compound & symmetry & system & theory & remark & transition level above valence band (0/-1) [eV] \\
\hline
MoS$_{2}$ & No. 194 & substitutional vanadium impurity at the Mo site & ML-r2SCAN+rVV10 with HSE06 band edges & further charges may be stable & 0.12 \\
Mg$_{2}$Ta$_{2}$O$_{7}$ & No. 12 & Ta antisite on the Mg site & ML-DD-RSH-CAM & further charges may be stable & 6.34 \\
Zn$_{2}$Si$_{2}$As$_{3}$P & No. 5 & substitutional Sc impurity at the Si site & ML-DD-RSH-CAM & further charges may be stable & 0.12 \\
SrCa(CO3)2 & Pmc21 & Pd on Sr's site & ML-r2SCAN with HSE06 band edges & further charges may be stable & 3.84 \\
K$_{2}$Li$_{4}$SbAsP & No. 202 & As monovacancy & ML-r2SCAN with HSE06 band edges & further charges may be stable & 1.31 \\
Ag2BeSnTe4 & I-4 & Ga on Sn's site & ML-r2SCAN with HSE06 band edges & further charges may be stable & 0.02 \\
C$_{13}$H$_{22}$O$_{5}$ & No. 2 & O monovacancy & ML-HSE06 & further charges may be stable & 5.51 \\
BaSr$_{4}$Au$_{2}$O$_{8}$ & No. 139 & substitutional F impurity at the O site & ML-DD-RSH-CAM & further charges may be stable & 3.10 \\
Lu$_{5}$GaSi$_{2}$S$_{11}$ & No. 11 & substitutional N impurity at the S site & ML-HSE06 & further charges may be stable & 0.30 \\
C$_{15}$H$_{12}$N$_{2}$O$_{4}$ & No. 2 & C interstitial & ML-r2SCAN with HSE06 band edges & further charges may be stable & 2.47 \\
C$_{8}$H$_{4}$F$_{3}$N & No. 14 & substitutional O impurity at the F site & ML-r2SCAN+rVV10 with HSE06 band edges & further charges may be stable & 1.96 \\
half-Heusler DyNiBi & - & substitutional In impurity at the Bi site & ML-r2SCAN with HSE06 band edges & further charges may be stable; 4f levels left out & 0.02 \\
Cu$_{6}$NbVS$_{8}$ & No. 111 & substitutional Si impurity at the S site & ML-r2SCAN+rVV10 with HSE06 band edges & further charges may be stable & 1.30 \\
As$_{2}$S$_{3}$ & No. 14 & substitutional Sn impurity at the As site & ML-r2SCAN+rVV10 with HSE06 band edges & further charges may be stable & 1.03 \\
Mg$_{5}$Se$_{4}$S & No. 71 & substitutional Nb impurity at the Mg site & ML-r2SCAN with HSE06 band edges & further charges may be stable & 2.71 \\
AgCd2InS4 & I-42m & Li on Cd's site & ML-HSE06 & further charges may be stable & 0.11 \\